Estimated by a model fitted to DFT

compound	case	functional	remark	trap level Et − Ev (0/+1) [eV]
m-HfO2	Sn_Hf–Ni_i	surrogate DFT-HSE06	shallow levels aren't counted	3.14